ML estimates for real and hypothetical materials (not first-principles results):

Crystal & Space group & Theory & Energy of formation [eV per atom] \\
\hline
Hf2NiBiP & P63/mmc & ML-r2SCAN & -0.8 \\